Wherever a method is named below, the value is a machine-learned estimate of what it would give, not a calculation or measurement. Some random noise has been added.

For N occupying one Ge site at the junction of Ni₃Ge (Cu3Au type) and Ge (111) (remark: an idealized interface), we find the ML-estimated r2SCAN bulk-to-interface segregation energy to be -1.16 eV.
The entry for a substitutional Zn atom where Tl meets SiGe (001) (remark: an idealized interface) records the ML-estimated r2SCAN dopant segregation energy (positive if the dopant prefers the semiconductor interior to every interface site) as about -0.72 eV.
The ML-estimated r2SCAN value of the best-site segregation energy for the B interstitial at the SiGe (110) face beneath a layer of Pt (remark: an idealized interface) is -2.5 eV.
In this work, the segregation energy (minimum dopant energy over interface sites minus its energy within the semiconductor) for the Ru₂Si (Co2Si type)/SiGe (001) interface with one Au atom in an interstitial position (remark: an idealized interface) at the ML-estimated r2SCAN level is about -2.1 eV.
If ML-estimated r2SCAN is used for a single Fe interstitial at the interface of Ge (110) with an overlayer of YIr₂ (remark: an idealized interface), the resulting solute segregation energy (energy with the dopant at its preferred interface site less that with it in the semiconductor) is -1.96 eV.
Here the segregation energy (negative when the best interface site is more stable than a site inside the semiconductor) for the ZrMo₂/Si (001) interface with the N_i defect (remark: an idealized interface) is given by ML-estimated r2SCAN as -2.55 eV.
This section concerns Ti₂Pd₃ on Si (001) with the Hf interstitial at the interface (remark: an idealized interface), whose interface segregation energy (lowest-energy interface site minus semiconductor bulk site) in ML-estimated r2SCAN is -3.1 eV.
